1. In2AlAsP2 (I-4m2, #119), migration of the P vacancy, ion charge: -3, path: the easiest: ML-HSE06 on a learned potential's paths migration energy 1.82 eV
2. Sr4InGaO7 (P63/mmc), Sr migration by the interstitial mechanism, charge: 2, path: the easiest: ML-r²SCAN on a learned potential's paths migration energy 0.61 eV
3. NaBr·H2O (Cmcm, #63), migration of the Na interstitial, ion charge: 1, path: the easiest: ML-r²SCAN on a learned potential's paths migration energy 0.21 eV
4. MgAl2SiN4 (I-42m, #121), migration of the Mg vacancy, ion charge: 2, path: the easiest: ML-HSE06 on a learned potential's paths migration energy 1.80 eV
5. K2PbTe2 (C2/c, #15), migration of the Te interstitial, path: the easiest: ML-r²SCAN on a learned potential's paths migration energy 0.39 eV
6. CaYAgSe3 (Cmcm, #63), migration of the Ag interstitial, ion charge: 1, path: the easiest: ML-r²SCAN+rVV10 on a learned potential's paths migration energy 0.38 eV
7. barium disulfide (I4/mcm, #140), migration of the Ba interstitial, ion charge: 2, path: the easiest: ML-HSE06 on a learned potential's paths migration energy 0.25 eV
8. Ta12C7N (R3, #146), migration of the N vacancy, path: the easiest: ML-r²SCAN on a learned potential's paths migration energy 4.31 eV